{"compound": "amorphous titanium silicon tin oxide (Ti0.38Si0.34Sn0.28O2)", "method": "ML-r2SCAN+rVV10", "remark": "a learned potential made the glass", "formation energy [eV/atom]": -2.73}
{"compound": "a-Te-Se-Sb-Ga (27 at.% Se, 22 at.% Sb and 21 at.% Ga, balance Te)", "method": "ML-r2SCAN+rVV10", "remark": "a learned potential made the glass", "formation energy [eV/atom]": -0.26}
{"compound": "amorphous bismuth niobium gallium oxide (Nb/(Bi+Nb+Ga) = 0.26, Ga/(Bi+Nb+Ga) = 0.22)", "method": "ML-r2SCAN+rVV10", "remark": "a learned potential made the glass", "formation energy [eV/atom]": -1.96}
{"compound": "amorphous silicon aluminum boron oxide (Al/(Si+Al+B) = 0.4, B/(Si+Al+B) = 0.05)", "method": "ML-r2SCAN+rVV10", "remark": "a learned potential made the glass", "formation energy [eV/atom]": -3.00}